Machine-learning estimates, not calculations

surrogate HSE06 predicts that Ti on Hf's site next to interstitial Cu in monoclinic HfO2 (space group P21/c) has an Eb ((Ti_Hf-Cuᵢ)[3+] from Ti_Hf[0] + Cuᵢ[3+], > 0 is attractive) of 0.52 eV.

ML-estimated HSE06 predicts that a defect pair of a Fe-for-Ga substitution and an interstitial Cu atom (Fe_Ga–Cuᵢ) in β-gallia (space group C2/m) has an Eb (neutral defects, > 0 is attractive) of 1.22 eV.

surrogate HSE06 gives a defect pair of an Ag-for-Ga substitution and a La-for-Ga substitution (Ag_Ga–La_Ga) in zinc-blende gallium monophosphide (remark: shallow levels aren't counted) a charge-state transition level (−/2−) referenced to the VBM of 0.87 eV.

surrogate HSE06 predicts that Cr migration by the interstitial mechanism in ZrO2 (space group P21/c) (monoclinic, charge +1) has a migration barrier of 2.73 eV.

surrogate HSE06 gives a defect pair of an Au substitutional and a Pd substitutional (Au_Si–Pd_Si) in diamond cubic elemental silicon (space group Fd3̄m) an Eb (Fermi energy at mid-gap, > 0 is attractive) of 1.51 eV.

ML-estimated HSE06 predicts that a defect pair of a S substitutional and a Zn substitutional (S_Ge–Zn_Ge) in diamond-cubic germanium (space group Fd3̄m) has an Eb (neutral defects, > 0 is attractive) of 2.47 eV.

estimated HSE06 predicts that a defect pair of a Ge-for-Be substitution and a Sr-for-Be substitution (Ge_Be–Sr_Be) in wurtzite beryllium monoxide (space group P6₃mc) (remark: shallow levels aren't counted) has a charge-state transition level (2−/4−) referenced to the VBM of 9.29 eV.

estimated HSE06 gives a defect pair of a P substitutional and an interstitial H atom (P_C–Hᵢ) in carbon (space group Fd3̄m) an Eb ((P_C-Hᵢ)[2+] from P_C[+] + Hᵢ[+], > 0 is attractive) of -1.22 eV.

ML-estimated HSE06 gives a defect pair of a Zn-for-Al substitution and a native O interstitial (Zn_Al–Oᵢ) in α-aluminium oxide (space group R3̄c) (remark: shallow levels aren't counted) a charge-state transition level (+/0) referenced to the VBM of 0.84 eV.

ML-estimated r2SCAN gives Bi migration by the vacancy mechanism in SiC (space group F-43m) (3C, on C's site, paired with a vacancy of C, charge 0) a migration barrier of 5.76 eV.

estimated HSE06 predicts that a defect pair of a F-for-O substitution and a Mg-for-Sn substitution (F_O–Mg_Sn) in alpha-tin(II) oxide (space group P4/nmm) has an Eb ((F_O-Mg_Sn)[−] from F_O[+] + Mg_Sn[2−], > 0 is attractive) of 0.69 eV.

surrogate HSE06 gives a defect pair of a Be-for-Mo substitution and a F-for-S substitution (Be_Mo–F_S) in 2H-molybdenum(IV) sulfide (space group P6₃/mmc) an Eb (neutral defects, > 0 is attractive) of 1.88 eV.

ML-estimated HSE06 predicts that a defect pair of a Cl-for-P substitution and an interstitial H atom (Cl_P–Hᵢ) in zinc-blende indium monophosphide (space group F4̄3m) (remark: shallow levels aren't counted) has a charge-state transition level (3+/+) referenced to the VBM of 0.36 eV.

ML-estimated HSE06 gives a defect pair of an As-for-O substitution and an interstitial K atom (As_O–Kᵢ) in zircon-type hafnium(IV) silicate an Eb (neutral defects, > 0 is attractive) of 4.66 eV.

estimated r2SCAN gives Moᵢ migration in yttrium aluminium garnet (space group Ia3̄d) (garnet, charge state +1) a migration barrier of 1.06 eV.

estimated HSE06 predicts that a defect pair of a Na-for-La substitution and a Ti-for-Al substitution (Na_La–Ti_Al) in rhombohedral lanthanum aluminum oxide (space group R3̄c) has an Eb (Fermi energy at the conduction band edge, > 0 is attractive) of 0.1 eV.

ML-r2SCAN gives Ptᵢ migration in boron monoarsenide (space group F4̄3m) (zinc-blende, charge state +1) a migration barrier of 1.17 eV.

surrogate HSE06 predicts that a defect pair of a Be-for-Sn substitution and a Si-for-Sn substitution (Be_Sn–Si_Sn) in rutile tin(IV) oxide (space group P4₂/mnm) has an Eb ((Be_Sn-Si_Sn)[+] from Be_Sn[+] + Si_Sn[0], > 0 is attractive) of 1.03 eV.

ML-HSE06 gives Wᵢ migration in indium sesquioxide (space group Ia3̄) (bixbyite, charge state +6) a migration barrier of 1.72 eV.

estimated HSE06 gives Coᵢ migration in gallium(III) antimonide (space group F4̄3m) (zinc-blende, charge state +1) a migration barrier of 0.57 eV.

ML-HSE06 gives a defect pair of a Ba-for-Al substitution and a Be-for-Al substitution (Ba_Al–Be_Al) in wurtzite aluminium nitride an Eb ((Ba_Al-Be_Al)[−] from Ba_Al[0] + Be_Al[−], > 0 is attractive) of 0.99 eV.

ML-estimated HSE06 predicts that Al on Sr's site next to K on Ti's site in tetragonal SrTiO3 has an Eb ((Al_Sr-K_Ti)[0] from Al_Sr[+] + K_Ti[−], > 0 is attractive) of 0.94 eV.

estimated HSE06 predicts that a defect pair of a Mg-for-Zr substitution and a Sb-for-Hf substitution (Mg_Zr–Sb_Hf) in hafnium zirconate (space group Pc) (an ordered alloy) has an Eb (neutral defects, > 0 is attractive) of 3.51 eV.

ML-predicted HSE06 gives Li on Si's site next to Mg on Si's site in α-quartz SiO2 (space group P3221) an Eb (Fermi energy at mid-gap, > 0 is attractive) of 0.47 eV.